A fitted model's guesses for real and hypothetical materials:

| crystal | symmetry | case | theory | remark | (+/0) defect level above the top of the valence band [eV] |
|---|---|---|---|---|---|
| Mg5Te3Se2 | I-4m2 | substitutional Sb on the Te site | ML-r2SCAN with HSE06 band edges | further charges may be stable | 0.61 |
| Ca6Bi2AsP | P21/c | substitutional Al on the P site | ML-DD-RSH-CAM | further charges may be stable | 0.41 |
| Y3Al5O12 | Ia-3d | Y on the Al site | ML-r2SCAN with HSE06 band edges | further charges may be stable | 0.87 |
| Ca3HfZr2N6 | C2/m | H at an interstitial site | ML-HSE06 hybrid DFT | further charges may be stable | 1.40 |
| TeO2 | P212121 | substitutional Mg on the O site | ML-r2SCAN with HSE06 band edges | further charges may be stable | 2.46 |
| Ca2GeO4 | Fddd | vacancy on the Ge sublattice | ML-r2SCAN with HSE06 band edges | further charges may be stable | 2.19 |
| SrZnPF | P4/nmm | vacancy on the F sublattice | ML-DD-RSH-CAM | further charges may be stable | 2.07 |
| SrSnO3 | I4/mcm | substitutional Cl on the O site | ML-HSE06 hybrid DFT | further charges may be stable | 3.50 |